Estimates, from a fitted model

For each compound: ML-estimated highest zone-center phonon frequency [cm⁻¹]; ML-estimated bulk modulus [GPa]; ML-estimated enthalpy of formation from the elements [eV/atom]; ML-estimated polycrystalline Young's modulus [GPa]; ML-estimated Debye temperature [K]
B2Pb4Se7 = 693 29 -0.36 33 143
Ba2NaClO6 = 843 72 -1.80 90 363
Zr<sub>0.95</sub>Hf<sub>0.05</sub>Se<sub>2</sub>O<sub>6</sub> = 937 33 -1.87 53 275
TmCr<sub>3</sub>(ClO<sub>3</sub>)<sub>4</sub> = 1042 22 -1.63 29 235
K<sub>4</sub>Hf<sub>3</sub>S<sub>14</sub> = 471 29 -1.30 40 234
CrBiCl<sub>4</sub> = 361 21 -1.11 29 173
B<sub>12</sub>Cr<sub>6</sub>NbSi<sub>2</sub> = 893 230 -0.46 430 839
PrCu2O5 [Pbam, No. 55] = 680 130 -1.68 140 403